These calculated values have been blurred a little, so none is exact.

With the approximate r2SCAN functional, the E_mig along [0 0 1] for Ni migration by the interstitial mechanism in GeO2 (P42/mnm, rutile, charge +2, unpaired electrons: 2) (remark: By the program's test, r2SCAN's top is a crossing of two electronic states, and not a smooth saddle) works out to about 1.23 eV.
The migration energy for two-dimensional diffusion in the (0 0 1) plane for diffusion of interstitial molybdenum in 4H-carborundum (charge state 0) (remark: The lowest form's or the saddle's largest moves, in the smaller cell and then in HSE06, add up to over 0.8 Å, so HSE06's value is less sure; If the spin changes on the way, to 2 unpaired electrons, the barrier in r2SCAN could be as low as 3.34 eV), according to approximate r2SCAN, is 3.82 eV.
Our approximate r2SCAN estimate of the E_mig along [1 0 1] for In migration by the vacancy mechanism in TiSi2 (Fddd, C54, on Ti's site, paired with a vacancy of Ti) is about 3.7 eV.
Evaluating the migration energy for two-dimensional diffusion in the (0 0 1) plane for silicon-vacancy-assisted migration of silicon-site aluminum in 4H-carborundum (charge state -1, unpaired electrons: 2) with approximate HSE06 gives 5.5 eV.
The Em (3D) that approximate HSE06 assigns to diffusion of interstitial bromine in zinc blende boron monoarsenide (charge state +1) is about 1.7 eV.
Note on diffusion of interstitial antimony in monoclinic zirconium oxide (charge state +5) (remark: r2SCAN's barrier changed by -0.31 eV from the smaller supercell to the larger, so it may not be converged in the cell's size): E_mig along [1 0 1] with approximate r2SCAN is about 2.0 eV.
Estimated Em (3D) for diffusion of interstitial chlorine in bixbyite yttrium(III) oxide (charge state +1) (approximate HSE06): about 2.02 eV.
[approximate r2SCAN] The Em (3D) for zinc-vacancy-assisted migration of zinc-site gallium in zinc monoselenide (ZnSe) (charge state -1) is about 1.65 eV.
